These notes report only estimates from a machine-learned model of what the named methods would give, not calculations or measurements. Some random noise has been added.

The table lists the surrogate HSE06 attachment energy (one extra neutral interstitial joining a neutral cluster, positive if bound) for an interstitial hafnium atom trapped by a vacancy decorated with two Ge on adjacent substitutional sites in diamond cubic Si (Fd-3m) as about 3.8 eV.
The pairing energy for neutral pair from neutral constituents (> 0 is attractive) obtained with surrogate HSE06 for C on Ge's site next to interstitial Nb in diamond-cubic Ge (Fd-3m) is 1.26 eV.
For the interstitial trapping energy for a single titanium interstitial bound to a monovacancy with four N substituted in its first shell in diamond-cubic germanium (Fd-3m) (remark: all defects neutral), the surrogate HSE06 value is about 2.60 eV.
For a system consisting of a vacant site bordered by three Se and one B in substitutional positions in Si, the surrogate HSE06 total complex binding energy (summed formation energies of the neutral constituents minus that of the neutral cluster) is 8.9 eV.
